Approximate values: calculated results with some random noise added.

The energy relative to the main interface site (in place of Ga, in the interior of Al0.25Ga0.75As) for Mn substituting for Al or Ga at the Al0.25Ga0.75As/GaAs(001) interface (1.56×10¹⁴ atoms/cm²), according to approximate r2SCAN, is about 0.0 eV.
What does approximate r2SCAN give for the activation energy of diffusion of Ti migration by the vacancy mechanism in Rh (Fm-3m, fcc, on Rh's site, paired with a vacancy of Rh)? 4.39 eV.
Based on approximate HSE06, the transition level below conduction band (+1/0) for Ga on Si's site next to Sn on Si's site in alpha-quartz SiO2 (P3221) (remark: the host may rearrange around Ga_Si–Sn_Si(+1)) is estimated at about 7.54 eV.
Approximate HSE06 puts the migration barrier (along [0 0 1]) for helium interstitial migration in TiO2 (P42/mnm, rutile, charge state 0) at about 0.2 eV.
Based on approximate r²SCAN (VASP, relaxed, k points: 4), the shift of the electron barrier for the As-doped a-Ti0.50Si0.50/Si contact (sample 9, dopant on Si site 4 in plane 4, with 4 Si neighbors) is estimated at -0.24 eV.
The approximate dielectric-dependent hybrid with spin–orbit coupling result for the hole barrier from the first layer into the second of the β-Al1.25In0.25Ga0.5O3/β-(AlxGa1−x)2O3 (x = 0.25) interface, coherently strained to (010)-oriented β-Ga2O3 (remark: this method failed a lab check: barrier for holes) is -0.12 eV.
Approximate r2SCAN | the calcium-cadmium pair (Ca_Ga–Cd_Ga) in GaN | transition level above valence band (-1/-2) | about 1.04 eV
The predicted energy relative to the main interface site (in place of Ga, in the first atomic layer of GaN) for B substituting for Al or Ga at the AlN/GaN(0001) interface (2.85×10¹⁴ atoms/cm²), using approximate r2SCAN, is about 0.0 eV.
Based on approximate HSE06, the energy relative to the main interface site (in place of Si, in the first atomic layer of Si) for an interfacial Pb_Ge or Pb_Si defect in the Si0.5Ge0.5/Si(111) heterostructure (1.95×10¹⁴ atoms/cm²) (remark: the alloy is an ordered stand-in) is estimated at about -0.05 eV.
